Ir9Li26Mn6Sn10Zn3 (Pnnm); ML-DFT-r2SCAN; formation energy: -0.35 eV/atom
O7SbY3 (Pc); ML-DFT-r2SCAN; formation energy: -3.22 eV/atom
Ga2Mg6Zn (C2/m); ML-DFT-r2SCAN; formation energy: -0.04 eV/atom
OPt2 (P-4m2); ML-r2SCAN+rVV10; formation energy: -0.09 eV/atom